Estimates from a network trained on simulations for possibly hypothetical materials (not calculations):

According to ML-r2SCAN+rVV10 with HSE06 band edges, Cu2SnTe3(010) [Imm2] deposited on As2S3(010) [P21/c] (remark: this method failed a lab check) has an electron injection barrier of 1.01 eV.

At the ML-DFT-r2SCAN level, MgVIrY in P2/m shows an unscreened plasma frequency of 2.43 eV.

At the ML-DFT-r2SCAN level, In4ScSrO8 in R3m, No. 160 shows a predicted band gap of 0.00 eV.

According to ML-DFT-r2SCAN, amorphous B24.8Si19.5O15.1N40.7 (remark: a learned potential made the glass) has a static relative permittivity of 6.06.

At the ML-r2SCAN+U level, MnZnO2 in R-3m, No. 166 (remark: without LO-TO splitting) shows a highest Γ-point phonon frequency of 486 cm-1.

According to ML-DFT-r2SCAN, RuCaF6 in R-3, No. 148 has a shear modulus μ of 13.0 GPa.

At the ML-DFT-r2SCAN level, InAlAs2(001) covered by Pt3Zn shows an interface energy per unit area of 0.09 J/m².

According to ML-r2SCAN+rVV10 with HSE06 band edges, P63/mmc MoTe2(0001) on P-4m2 InGaP2(100) [zincblende (110)] has a VBO (MoTe2 − InGaP2) of 0.19 eV.

At the ML-DFT-r2SCAN level, Rb3AgOsNO6 in C2/m shows an electron effective mass of 6.2 m_e.

According to ML-DFT-r2SCAN, the Y6Ge12Ga4C9 (101) surface in C2/m, No. 12 has a surface formation energy of 1.09 J/m².

At the ML-DFT-r2SCAN level, InSc2Y6La12O3 in Cmc21, No. 36 shows a predicted band gap of 0.00 eV.

At the ML-DFT-r2SCAN level, CaMgAu in Imma shows an unscreened plasma frequency of 5.07 eV.

At the ML-DFT-HSE06 level, the point defect Cl_S in FeTl3S3 in P21/m, No. 11 (remark: further charges may be stable) shows a (+1/0) level relative to the valence band maximum of 1.21 eV.

According to ML-DFT-r2SCAN, the VCsN2 (110) surface in Fd-3m, No. 227 has an ionization energy of 2.97 eV.

At the ML-r2SCAN, quasi-harmonic to first order level, Al6Ga6PbTa4 in Im-3m, No. 229 shows a r²SCAN orientation-averaged coefficient of linear thermal expansion at 300 K of 11.4 10⁻⁶/K.

According to ML-r2SCAN+rVV10, the CoRaH3 (001) surface in C2/c, No. 15 has a surface formation energy of 0.62 J/m².